These calculated values have been blurred a little, so none is exact.

For a substitutional sulfur impurity at the a-Ti0.33(Si,Ge)0.67-on-Si0.5Ge0.5 contact (sample 4, atomic plane 4, Si site 1, first shell of 1 Ge and 3 Si), the segregation energy relative to the bulk at the approximate r²SCAN (Ansatz, on VASP's structure, k points: 4) level of theory is about -0.48 eV.
At the approximate r²SCAN (VASP, relaxed) level, the segregation energy relative to the bulk for the B-for-Si substitution at plane 3, site 1 (4-fold coordinated by Si) in wide sample 1 of the a-Ti0.50Si0.50-on-Si contact is about -0.9 eV.
The segregation energy relative to the bulk that approximate r²SCAN (Ansatz, on VASP's structure) assigns to substitutional Ga on Si site 1 of plane 3, with 4 Si nearest neighbors, in sample 2 of an amorphous Ti0.50Si0.50 contact to Si is about -1.17 eV.
System: B for Si in plane 1 (site 2, with 1 Hf and 3 Si as neighbours) at a contact of amorphous Hf0.50Si0.50 on Si, sample 4; functional: approximate r²SCAN (Ansatz, unrelaxed, k points: 4, spin orbit: False); segregation energy relative to the bulk: -0.67 eV.
The segregation energy relative to the bulk that approximate r²SCAN (VASP, relaxed) assigns to substitutional Ga on Si site 1 of plane 5, with 4 Si nearest neighbors, in sample 3 of an amorphous Ti0.50Si0.50 contact to Si is about -0.7 eV.
Our approximate HSE06 + spin-orbit coupling estimate of the segregation energy relative to the bulk for silicon contacted by amorphous Ti0.50Si0.50 (wide sample 6) with the Si atom at site 5 of plane 1 (first neighbours: 1 Ti, 4 Si) replaced by Al is about -1.3 eV.
For the B-for-Si substitution at plane 3, site 1 (4-fold coordinated by Si) in wide sample 1 of the a-Ti0.50Si0.50-on-Si contact, approximate r²SCAN (Ansatz, unrelaxed) gives the segregation energy relative to the bulk as -1.0 eV.
Checked the approximate r²SCAN (Ansatz, on VASP's structure) segregation energy relative to the bulk for substitutional Se at the Ge site with 4 Ti and 2 Ge neighbours (site 12) on the amorphous side of the a-Ti0.50(Si,Ge)0.50/Si0.5Ge0.5 interface (wide sample 7) and got about -2.47 eV.
Our approximate HSE06 + spin-orbit coupling estimate of the segregation energy relative to the bulk for gallium replacing silicon at site 3 (surrounded by 1 Ti and 3 Si) in atomic plane 1 of sample 4 of an amorphous Ti0.33Si0.67 contact on silicon is -0.96 eV.
The segregation energy relative to the bulk that approximate r²SCAN (VASP, relaxed) assigns to C for Si in plane 3 (site 1, with 4 Si as neighbours) at a contact of amorphous Ni0.50Si0.50 on Si, sample 1 is about 0.06 eV.
With approximate r²SCAN (VASP, relaxed), the segregation energy relative to the bulk for a-Ti0.50(Si,Ge)0.50/Si0.5Ge0.5 interface model 11 with As_Ge in plane 3 (site 3, first shell of 1 Ge and 3 Si) is -0.4 eV.
Modelling the arsenic dopant replacing silicon at film site 8, next to 6 Ti and 2 Si atoms, in sample 1 of an amorphous Ti0.62Si0.38 contact to silicon with approximate r²SCAN (Ansatz, unrelaxed, k points: 2), one finds that the segregation energy relative to the bulk is about -0.42 eV.
Approximate HSE06 + spin-orbit coupling predicts the segregation energy relative to the bulk for the gallium dopant replacing germanium at site 5 of atomic plane 3 (coordinated by 2 Ge and 2 Si) at the interface between Si0.5Ge0.5 and amorphous Ti0.50(Si,Ge)0.50, wide sample 7 to be about -0.37 eV.
For substitutional Ga on Si site 1 of plane 4, with 4 Si nearest neighbors, in sample 6 of an amorphous Ti0.50Si0.50 contact to Si, the segregation energy relative to the bulk at the approximate r²SCAN (VASP, relaxed) level of theory is -0.38 eV.
